Within ML-r2SCAN+rVV10, P4/mmm SrNb4O6(001) on Pnma MoO3(100) (remark: this method failed a lab check) is found to have an ideal work of separation (W_sep) of 1.7 J m-2.
ZrCr₂PtW₂S₁₀ (#14) was studied in ML-r2SCAN+U, where its hole effective mass mp* equals 1.4 m_0.
the junction between GaAs₀.₉₃₇₅P₀.₀₆₂₅ and GaAs₀.₃₁₂₅P₀.₆₈₇₅ on GaAs(110) was studied in ML-HSE06 + SOC (remark: this method failed a lab check), where its VBM of GaAs₀.₉₃₇₅P₀.₀₆₂₅ relative to GaAs₀.₃₁₂₅P₀.₆₈₇₅ equals 0.2 eV.
Ca₂Sc₂AsIr₁₅C₂ (0 0 1) (#129) was studied in ML-RPBE, where its ΔE_H (RPBE) equals -0.4 eV.
Within ML-r2SCAN+rVV10, CoGeS₃ (2 0 1) (#136) is found to have a surface energy of 0.4 J m-2.
Within an ML model of the study of a defect (r2SCAN, against HSE06's band edges), a nickel interstitial in CaRuO₃ (calcium ruthenium trioxide) (#161) (remark: further charges may be stable) is found to have a defect formation enthalpy at mid-gap EF under the growth conditions most favourable to the defect of 2.3 eV.
Within ML-r2SCAN+rVV10, AgZn₂GaS₄ (1 1 1̄) (#8) is found to have a surface energy of 0.6 J m-2.
amorphous Zr41Si33N26 at 2.852 g/cm³ was studied in ML-r2SCAN+rVV10 (remark: a learned potential made the glass), where its formation energy relative to the pure elements equals -0.9 eV atom⁻¹.
KBaTiSbO₆ (#160) was studied in ML-HSE06, where its estimated E_gap equals 3.7 eV.
ScSn2 on AlP(110) was studied in ML-r2SCAN with HSE06 band edges (remark: this method failed a lab check), where its n-type SBH equals 0.5 eV.
Cu5Ag5Pt4 (I4mm) was studied in ML-r²SCAN, where its estimated E_gap equals 0.0 eV.
Within ML-HSE06, AlIn2S (R-3m) is found to have a ΔHf of -0.3 eV atom⁻¹.